Estimates, from a fitted model

# ML-estimated optical refractive index
RbLaV2O7 = 1.85
Pb0.552Cd0.1092Mn0.1638Sr0.175F2 = 1.67
Ba2HfZn6Se10 = 2.54
Ba2Tl2Sb10H2O19 = 2.13
KBiH2CO5 = 1.80
Co3P6H5O22 = 1.67
CaSm2NiO5 = 2.06
CuNd2Ti2O8 (space group Cm) = 2.25
NiO0.9Se0.1 = 2.46
K0.4Rb0.6Ag5S3 = 2.62
Cs10Sn5I12Cl18 = 1.84
Hg2C2N2Cl3 = 1.83
CeClCO2 = 1.84
KCuBr3 = 1.87
WH4C4O7 = 1.75
Na2CdBr4 = 1.71
Co2O3 = 2.93
CsBrCl2 (space group Pnma) = 1.68
Rb4BeP2 = 2.27
KNaO = 1.67
CuCr0.98Mg0.02O2 = 2.48
Ca3BAsO3 (space group P63/mmc) = 2.24
CsCd3I4Br3 = 1.99
TaH4NO3 = 1.82
HoTaSe4 = 3.25
SrSe2Li2S8 = 2.32
Tl2SnBr6 = 2.09
P2H8GeF6 = 1.47
Ho3YbO6 = 1.90
(NH4)2PtBr6 = 1.98
Hf0.41Pr0.59O1.893 = 2.14
SiPb2Cl2O3 = 2.03